{"compound": "Tl4CsP5Si5O20", "space_group": "P-4", "method": "ML-HSE06 hybrid DFT", "static dielectric constant": 9.2}
{"compound": "Pb2TeBr2", "space_group": "P-3m1", "method": "ML-HSEsol", "static dielectric constant": 41.3}